Task: estimate the ML-r2SCAN meta-GGA result for monoclinic La2Sc3Ti3P2Rh12 [C2].
Answer: absorptive part of the interband relative permittivity at 0.75 eV 42

Task: estimate the ML-r2SCAN+rVV10 result for triclinic GaS2 [P1] (T/K = 300).
Answer: κ_ph 6 W/m·K